Estimated by a model fitted to DFT

| formula | symmetry | case | method | remark | result |
|---|---|---|---|---|---|
| beta-Si3N4 | P63/m | single P atom replacing N and La on the Si sublattice side by side | surrogate HSE06 | shallow levels aren't counted | CBM-referenced depth of ε(+4/+3) 5.55 eV |
| wurtzite GaN | P63mc | V_N defect and the F_i defect side by side | ML-predicted HSE06 | - | binding energy of the neutral pair 4.13 eV |